These calculated values have been blurred a little, so none is exact

## α-quartz SiO2 [P3_221], substitutional As on the Si site paired with substitutional C on the O site (AsSi–CO)
approximate HSE06 results
remark: As_Si–C_O(-3) has rearranged away from the named sites; the host may rearrange around As_Si–C_O(-3); As_Si–C_O(-3) may not be converged; As_Si–C_O can rearrange into a lower defect
transition level above valence band (-1/-3): 7.11 eV